# Approximate values from a learned model

| Formula | Space group | Method | Result |
|---|---|---|---|
| monoclinic Si2SrAuN | P2_1/c, monoclinic | ML-DFT-r2SCAN | resistivity scaling figure of merit ρλ for the best axis 26.4 ×10⁻¹⁶ Ω m² |
| rhombohedral K6Al2Bi4Br4O11 | R-3c, rhombohedral | ML-r2SCAN+SOC | conduction band spin splitting parameter αc 0.0000 eV Å |